Machine-learning estimates, not calculations

| compound | case | functional | binding energy of the complex formed via B_Si(0) + Ge_Si(0) → B_Si–Ge_Si(0) [eV] |
|---|---|---|---|
| zinc-blende SiC | B_Si-Ge_Si pair | ML-estimated HSE06 | 0 |